Estimated by a model fitted to DFT

Crystal, System, Theory, "Pairing energy (Li_i (q = +1) + Ni_i (q = +3) → (Li_i–Ni_i) (q = +4), isolated defects minus complex) [eV]"
baddeleyite-type HfO2, Li_i–Ni_i pair, ML-estimated HSE06 hybrid DFT, -0.56